Formula & Space group & Theory & Resistivity scaling figure of merit ρλ for the best axis [×10⁻¹⁶ Ω m²] \\
\hline
CrPtTe$_{5}$ & P2/m, monoclinic & ML-r²SCAN+rVV10 & 26.6 \\
CaGaIr & P4/nmm, tetragonal & ML-r²SCAN+rVV10 & 53.3 \\